{"formula": "molybdenum(111)–hafnium diselenide monolayer interface", "xc": "ML-r2SCAN+rVV10 with HSE06 band edges", "remark": "this method failed a lab check", "electron barrier [eV]": 0.21}
{"formula": "Ti3In2", "sg": "R-3m", "case": "(10-14) surface", "xc": "ML-r²SCAN", "work function [eV]": 4.07}
{"formula": "FeVO4 (iron vanadate)", "sg": "C2/m", "case": "(10-1)-oriented surface, from the bulk band edges", "xc": "ML-r2SCAN+U", "ionization energy [eV]": 7.33}
{"formula": "SrTeS2", "sg": "Pmc2_1", "xc": "ML-r2SCAN+rVV10", "hole mass [m_e]": 0.81}